Estimates from a network trained on simulations for known or invented materials (not simulated directly):

[ML-r2SCAN+rVV10] Ag3NbSeO3 (R3m): G-modulus = 11.6 GPa
[ML-r2SCAN meta-GGA] neodymium orthoantimonate (Pbcn): directionally averaged lattice thermal conductivity κ_l at 300 K for a monoisotopic composition (Peierls–Boltzmann equation, r2SCAN) = 4.3 W m⁻¹ K⁻¹